## triclinic CaYTh2BiSe8 (P-1)
ML-r²SCAN+rVV10 shifted to the HSE06 gap results
estimated onset above band gap: 0.273 eV